Surrogate-model predictions

monoclinic ZrO2 (P21/c), Sn on Zr's site next to a vacancy of Zr / surrogate DFT-HSE06 (remark: shallow levels aren't counted) / transition level ε(2−/1−) measured from the VBM 2 eV
wurtzite gallium(III) nitride (P63mc), As_{Ga}-F_{N} associate / ML-estimated DFT-HSE06 (remark: shallow levels aren't counted) / transition level ε(2+/4+) measured from the VBM 0.68 eV
θ-aluminium oxide, Be_{Al}-F_{O} associate / ML-estimated DFT-HSE06 (remark: shallow levels aren't counted) / transition level ε(0/1+) measured from the VBM 0.25 eV
C (Fd-3m), F on C's site next to interstitial N / estimated DFT-HSE06 (remark: shallow levels aren't counted) / transition level ε(1−/0) measured from the VBM 4 eV
3C-silicon carbide, S_{C}-Mn_{i} associate / estimated DFT-HSE06 (remark: shallow levels aren't counted) / transition level ε(3+/4+) measured from the VBM 0.01 eV
c-boron nitride, Al_{B}-Sn_{B} associate / estimated DFT-HSE06 (remark: shallow levels aren't counted) / transition level ε(1−/1+) measured from the VBM 4.99 eV
HZO (Pc), As_{Hf}-B_{Zr} associate, chemically ordered alloy / surrogate DFT-HSE06 (remark: shallow levels aren't counted) / transition level ε(5−/4−) measured from the VBM 5.57 eV
diamond cubic silicon, P_{Si}-Li_{i} associate / ML-estimated DFT-HSE06 (remark: shallow levels aren't counted) / transition level ε(0/2+) measured from the VBM 0.87 eV